Crystal & Symmetry & Theory & Theoretical maximum power conversion efficiency of a 0.5 μm thick solar cell from direct absorption [%] \\
\hline
Rb$_2$MgI$_7$ (rubidium magnesium iodide) & I4/mmm, No. 139 & ML-r2SCAN+rVV10 shifted to the HSE06 gap & 23.0 \\
YSiO$_3$ & P6$_3$cm, No. 185 & ML-r2SCAN+U shifted to the HSE06 gap & 0.0 \\
Mn$_4$NiSnW$_2$O$_{16}$ & P$\bar{1}$, No. 2 & ML-r2SCAN+U shifted to the HSE06 gap & 16.2 \\
NaBO$_3$ & Pnma, No. 62 & ML-r2SCAN+U shifted to the HSE06 gap & 0.0 \\